Estimates, from a fitted model

Table. ML-estimated lattice constant a [nm].
trigonal Ge0.18Sn0.82Sb4Te7 (P-3m1) 0.428
cubic Sr2YAsO6 (Fm-3m) 0.76
hexagonal MoIrGe (P-62m) 0.614
I4/mmm Sr2CoMn2Te2O2 0.417
cubic NaLuTl2Cl6 (Fm-3m) 1.04
tetragonal MgZr2O4 (P4_12_12) 0.73
tetragonal TbRhMo3 (P4mm) 0.417
rhombohedral K2Pt(HO)6 (R-3) 0.79
P63/mmc Fe2MoGe 0.518
cubic Gd0.6Er0.4 (Fm-3m) 0.458
P42/mbc AlPH4Cl4 0.95
cubic Pd0.96Mo0.04 (Fm-3m) 0.509
cubic Li2GaAs (F-43m) 0.582
Pa-3 Cd6Sb5Br7 0.90
hexagonal HoMn6Ge5.84Ga0.16 (P6/mmm) 0.517
tetragonal RbCa(RuAs)4 (P4/mmm) 0.412
R32 NaCo2BBr2O3 0.488
hexagonal Y2Mn3Cu9P7 (P-6) 1.00
cubic Zn0.5712Cd0.1428Ga0.195S (F-43m) 0.580
cubic Sc3Bi (Pm-3m) 0.475
rhombohedral NaFe1.04V0.96PO12S2 (R-3c) 0.82
P312 KCdAg3C6N6 0.92
Pm-3m TmGa3Fe 0.567
I4/mmm Ce3Si2N6 0.617